Rough figures, taken from calculations and perturbed at random

The Lu_Hf-S_O complex in monoclinic HfO2 (space group P21/c) was studied in approximate HSE06 (remark: a level of Lu_Hf–S_O may be missing), where its +3/+1 charge-state transition energy above the VBM equals 1.58 eV.